Machine-learning estimates, not calculations

{"formula": "P-421c Pd4S(110) on P63/mmc Hf(0001)", "xc": "ML-predicted r2SCAN+rVV10", "work of interfacial separation [J/m²]": 5}